Compound	Space group	System	Method	Remark	Result
orthorhombic intermetallic Sr2Pd5	Ibam, #72	(1 2 0) surface plane	ML-r2SCAN	-	work function Φ 3.27 eV
Pn-3m Ag2O(100) on C2/m TaAs2(20-1)	-	-	ML-r2SCAN+rVV10	this method failed a lab check	work of separation per unit area 2.13 J/m^2